Estimates for ideal, clean interfaces

surrogate r2SCAN+rVV10 gives TaAs2(20-1) covered by HfB2(11-20) a W_sep of 2.58 J/m^2.

surrogate r2SCAN+rVV10 gives Zn(0001) covered by Y2C3(110) a W_sep of 1.81 J/m^2.

surrogate r2SCAN+rVV10 predicts that P4/mmm MnGa(001) on P6/mmm YCu5(10-10) has a W_sep of 3.09 J/m^2.

surrogate r2SCAN+rVV10 gives WP2(010) covered by InBi(001) a W_sep of 0.79 J/m^2.